Estimated by a model fitted to DFT

Within ML-estimated r2SCAN+rVV10, the SrTl(100)/TiSi$_2$(111) (Fddd) interface is found to have an ideal work of separation (W$_{sep}$) of 1.7 J/m2.

the Th$_2$N$_2$Te(101)/KF(100) interface was studied in ML-estimated r2SCAN+rVV10, where its ideal work of separation (W$_{sep}$) equals 0.7 J/m2.

Within ML-estimated r2SCAN+rVV10, the LaPb$_3$(100)/Ti$_5$Se$_4$(110) interface is found to have an ideal work of separation (W$_{sep}$) of 1 J/m2.

the Lu$_2$Ti$_2$O$_7$(100)/NaF(100) interface was studied in ML-estimated r2SCAN+rVV10, where its ideal work of separation (W$_{sep}$) equals 0.5 J/m2.

Within ML-estimated r2SCAN+rVV10, the TiAl(001)/NiSb$_2$(010) interface is found to have an ideal work of separation (W$_{sep}$) of 3.3 J/m2.

the TiAl(101)–scheelite-type CaMoO$_4$(112) interface was studied in ML-estimated r2SCAN+rVV10 (remark: this method failed a lab check: a work of adhesion's change between two substrates), where its separation work equals 1.7 J/m2.

the Dy(0001)/Ho(0001) interface was studied in ML-estimated r2SCAN+rVV10, where its ideal work of separation (W$_{sep}$) equals 2.4 J/m2.

the NiS(11$\bar{2}$0)/LuPd(100) interface was studied in ML-estimated r2SCAN+rVV10, where its ideal work of separation (W$_{sep}$) equals 3.8 J/m2.

the V$_8$N(100)/Ta(100) interface was studied in ML-estimated r2SCAN+rVV10, where its ideal work of separation (W$_{sep}$) equals 4.6 J/m2.

Within ML-estimated r2SCAN+rVV10, the In$_6$WO$_{12}$(0001)/GaS(0001) interface is found to have an ideal work of separation (W$_{sep}$) of 0.3 J/m2.

Within ML-estimated r2SCAN+rVV10, Pm-3m MgAu(111) on R-3m RbLuS2(10-14) (remark: this method failed a lab check: work of separation) is found to have an ideal work of separation (W$_{sep}$) of 0.7 J/m2.

the WP$_2$(010)/TiSi(110) interface was studied in ML-estimated r2SCAN+rVV10, where its ideal work of separation (W$_{sep}$) equals 2.3 J/m2.